{"compound": "amorphous Ga72Lu28 alloy (at.%)", "method": "ML-r²SCAN with HSE06's shift", "remark": "a learned potential made the glass; this method failed a lab check", "predicted Tauc-plot optical bandgap [eV]": 2.09}
{"compound": "stack of two TeS2 monolayers", "method": "ML-r²SCAN+rVV10", "remark": "this method failed a lab check", "W_sep [J m⁻²]": 0.276}
{"compound": "orthorhombic SrLa2MnO6", "space_group": "Cmcm", "method": "ML-r²SCAN+U", "shear modulus μ [GPa]": 71}
{"compound": "cubic Mg3CrN4", "space_group": "P-43m", "method": "ML-G0W0 with spin-orbit coupling", "predicted VBM–CBM gap [eV]": 2.92}
{"compound": "orthorhombic WSn2", "space_group": "Pnma", "system": "(100) surface plane", "method": "ML-r2SCAN meta-GGA", "E_surf [J m⁻²]": 1.24}
{"compound": "monoclinic MgNi7O8", "space_group": "Cm", "system": "H interstitial", "method": "ML-DD-RSH-CAM", "remark": "further charges may be stable", "donor level (0/+) above Ev [eV]": 3.80}
{"compound": "monoclinic CoBi(PO4)2", "space_group": "P21/m", "method": "ML-r2SCAN meta-GGA", "mh [m_0]": 3.4}
{"compound": "tetragonal Cs8ZnIn10", "space_group": "P4/nnc", "method": "ML-r2SCAN meta-GGA", "remark": "without LO-TO splitting", "ω_max(Γ) [cm-1]": 189}
{"compound": "amorphous Ti59La41 alloy (at.%)", "method": "ML-r2SCAN meta-GGA", "remark": "a learned potential made the glass", "formation energy [eV/atom]": 0.23}
{"compound": "tetragonal KBaBiHgO6", "space_group": "I-4m2", "system": "O-site vacancy", "method": "ML-HSE06 hybrid DFT", "remark": "further charges may be stable", "donor level (0/+) above Ev [eV]": 0.99}
{"compound": "K(110) on NbC(001) (rock salt structure)", "method": "ML-r²SCAN+rVV10", "remark": "this method failed a lab check", "ideal work of separation [J m⁻²]": 0.66}
{"compound": "junction between La0.5Bi0.5Al0.75In0.25O3 and PbTiO3, strained to GdScO3 (001)", "method": "an ML model of a dielectric-dependent hybrid + SOC", "remark": "this method failed a lab check", "conduction-band edge of PbTiO3 above that of La0.5Bi0.5Al0.75In0.25O3 [eV]": -1.07}